README: all listed values are machine-learned estimates of what the stated method would give and should not be cited as calculations or measurements. Some random noise has been added.

We consider a vacancy of O next to vanadium on Sn's site in rutile SnO2 (P42/mnm), for which the ML-DFT-HSE06 binding energy (positive if they attract) (between neutral defects) is 0.5 eV.
In the case of the defect in Ge made by adding one tantalum atom in an interstitial position to the vacancy-dopant cluster InV, the interstitial trapping energy (energy before capture minus energy after, neutral charge states throughout) from ML-DFT-HSE06 is 2.23 eV.
For the work of separation (relaxed, with the impurity staying on whichever surface gives the lower energy) of In(101) on Sr-terminated cubic perovskite-structured SrVO$_{3}$(001) with 8.2e14 manganese atoms per square centimetre where the two meet (remark: not checked against measurements), ML-DFT-r2SCAN yields about 0.5 J m-2.
In the ML-DFT-HSE06 description of a Pt–Nb defect pair (Pt<sub>i</sub>–Nb<sub>Si</sub>) in zinc-blende Si<sub>0.5</sub>Ge<sub>0.5</sub> (an ordered alloy), the binding energy (positive if they attract) (between neutral defects) is 2.52 eV.
Q: What is the ML-DFT-HSE06 binding energy (positive if they attract) (between neutral defects) for the Mn-Li pair (Mn$_{Ge}$–Li$_{i}$) in α-germanium? A: 1.2 eV.
ML-r²SCAN+rVV10 relaxed work of separation (cost per unit area of detaching the film, with the impurity on the more favourable face) for Cr(110) on Pb-terminated tetragonal perovskite-structured PbTiO$_{3}$(100) with oxygen impurities at 4.1e14 cm⁻² where the two meet (remark: this method failed a lab check: a work of adhesion's change between two substrates): 1.0 J m-2.
[ML-DFT-HSE06] The E_bind for neutral defects (positive if bound) for a Na–Sn defect pair (Na_i–Sn_Si) in diamond cubic Si is 0.3 eV.
With the ML-DFT-HSE06 functional, the binding energy (positive if they attract) (between neutral defects) for the Si–Nb complex (Si_{O}–Nb_{i}) in C-type scandium oxide works out to 3.80 eV.
Checked the ML-DFT-HSE06 pairing energy (neutral defects, positive = bound) for a vacancy of Sb next to S on Sb's site in zinc-blende GaSb (F-43m) and got 2.0 eV.
Entry for Ba on Al's site next to interstitial H in wurtzite AlN (P63mc): ML-DFT-HSE06 binding energy (positive if they attract) (between neutral defects) = about 4.36 eV.
The segregation energy (energy change on moving the dopant from inside the semiconductor to its most stable interface site) that ML-DFT-r2SCAN assigns to the SrSi/Si(110) heterointerface hosting molybdenum at an interstitial site (remark: an idealized interface) is about -1.7 eV.
What does ML-DFT-r2SCAN give for the segregation energy (final minus initial energy as the dopant leaves the semiconductor interior for the best interface site) of bismuth on the Si sublattice at the plane of contact between RhGa (relaxed from COD 1540930) and Si(111) (remark: an idealized interface)? -1.68 eV.
